Estimated by a model fitted to DFT

At the ML-r²SCAN+rVV10 level, β-Mo₂N(100)/fcc Au(110) shows an ideal work of separation (W_sep) of 2.76 J/m².
According to ML-r²SCAN+rVV10, P6/mmm HfB2(0001) on Pm-3m HfRu(100) has an ideal work of separation (W_sep) of 5.92 J/m².
According to ML-r²SCAN+rVV10, fcc Co(111)/hexagonal ZnS(0001)B (remark: this method failed a lab check: work of separation) has an ideal work of separation (W_sep) of 2.09 J/m².
According to ML-r²SCAN+rVV10, tetragonal Ta₂Se(001)/wurtz-stannite Cu₂HgSiSe₄(110) (remark: this method failed a lab check: work of separation) has an ideal work of separation (W_sep) of 0.35 J/m².
According to ML-r²SCAN+rVV10, cubic TaC(100)/chalcopyrite MgGeP₂(001) (remark: this method failed a lab check: work of separation) has an ideal work of separation (W_sep) of 1.33 J/m².
At the ML-r²SCAN+rVV10 level, cubic Laves phase PrPt₂(110)/hexagonal WB₂(0001) shows an ideal work of separation (W_sep) of 4.01 J/m².
At the ML-r²SCAN+rVV10 level, P63/mmc PtSn(10-10) on P63/mmc MoS2(0001) (remark: this method failed a lab check: work of separation) shows an ideal work of separation (W_sep) of 0.49 J/m².
According to ML-r²SCAN+rVV10, the Co(0001)/Ta₂C(011̄1) (anti-CdI2 type) interface (remark: this method has passed no lab check, and failed one on pairs that react) has a separation work of 4.11 J/m².
At the ML-r²SCAN+rVV10 level, bcc Ra(100)/cubic YPt₃(100) shows an ideal work of separation (W_sep) of 2.84 J/m².
At the ML-r²SCAN+rVV10 level, cubic YbHg(110)/hexagonal MgB₂(0001) shows an ideal work of separation (W_sep) of 3.13 J/m².
According to ML-r²SCAN+rVV10, orthorhombic Cd₂GeAs₄(001)/pyrochlore Ca₂Ta₂O₇(100) has an ideal work of separation (W_sep) of 0.82 J/m².
At the ML-r²SCAN+rVV10 level, Fd-3m LaRh2(100) on P-43m Cu3TaSe4(100) (remark: this method failed a lab check: work of separation) shows an ideal work of separation (W_sep) of 1.87 J/m².
According to ML-r²SCAN+rVV10, tetragonal Mo₂B(001)/orthorhombic Bi₂TeO₅(100) (remark: this method failed a lab check: work of separation) has an ideal work of separation (W_sep) of 2.89 J/m².
At the ML-r²SCAN+rVV10 level, F-43m CdS(110) on I23 Bi12GeO20(110) shows an ideal work of separation (W_sep) of 0.51 J/m².
At the ML-r²SCAN+rVV10 level, the Al₃Sc(111)/ReB₂(101̄0) (rhenium diboride type) interface (remark: this method has passed no lab check, and failed one on pairs that react) shows a separation work of 4.26 J/m².
At the ML-r²SCAN+rVV10 level, cubic HfRu(100)/β-Mn-type Mo₃Al₂C(100) shows an ideal work of separation (W_sep) of 4.85 J/m².
According to ML-r²SCAN+rVV10, rhombohedral LaAlO₃(011̄2)/monoclinic ZrSe₃(001) has an ideal work of separation (W_sep) of 0.48 J/m².
According to ML-r²SCAN+rVV10, Pm-3m ScPt(110) on R-3 CrI3(0001) (remark: this method failed a lab check: work of separation) has an ideal work of separation (W_sep) of 0.84 J/m².
According to ML-r²SCAN+rVV10, P-3m1 SrMg2Sb2(10-11) on R-3m GeSb2Te4(0001) has an ideal work of separation (W_sep) of 0.35 J/m².
At the ML-r²SCAN+rVV10 level, Fm-3m Cu(110) on I4/mcm Nb5Si3(101) shows an ideal work of separation (W_sep) of 3.3 J/m².
According to ML-r²SCAN+rVV10, tetragonal Zr₂Si(101)/orthorhombic BaAg₂(112) has an ideal work of separation (W_sep) of 1.82 J/m².
According to ML-r²SCAN+rVV10, Pnma TiB(001) on Pnma Cr3C2(001) has an ideal work of separation (W_sep) of 5.01 J/m².
At the ML-r²SCAN+rVV10 level, tetragonal Pt₃Ge(101)/fcc Ag(100) shows an ideal work of separation (W_sep) of 2.59 J/m².
According to ML-r²SCAN+rVV10, P42/mnm MoO2(101) on P41212 SiO2(101) (remark: this method failed a lab check: work of separation) has an ideal work of separation (W_sep) of 2.86 J/m².